Values estimated by a neural network for materials that may not exist

formula & functional & remark & n-type barrier height [eV] \\
\hline
LaGa$_2$(10-12) [P6/mmm] on potassium nitrate (11-20) [R3m] & ML-r2SCAN+rVV10 with HSE06 band edges & this method failed a lab check & 0.6 \\